Properties predicted by machine learning for known or invented materials (not calculations).

We ran ML-r2SCAN+rVV10 and HSE06 on B2Cu3F18 [P21/c] and found that its total (electronic + ionic) dielectric constant is 5.7.
When BaS3Sn(001) [Pnma] is calculated with ML-r2SCAN+rVV10, the ionization potential (IP) is 6.4 eV.
When PdSeO3 in bilayer form is calculated with ML-r2SCAN+rVV10 (remark: this method failed a lab check), the work of separation W_sep is 0.41 J/m^2.
We ran ML-PBEsol on AlCrNbZn(-221) [P1] and found that its surface energy σ is 2.1 J/m^2.
We ran ML-r2SCAN on InK5O4 [Pmmn] and found that its mean linear CTE at 300 K is 21 10⁻⁶/K.
We ran ML-r2SCAN+rVV10 with HSE06 band edges on TeO2(101) [P41212]/CaHI(001) [P4/nmm] and found that its VBM of TeO2 relative to CaHI is -0.4 eV.
When Bi2Ga10Ir2LaPt5 [P1] is calculated with ML-BEEF-vdW, the estimated band gap is 0.0 eV.
We ran ML-r2SCAN on the (30-2) surface of Cd4CaSe5 [Cm] and found that its surface energy σ is 0.4 J/m^2.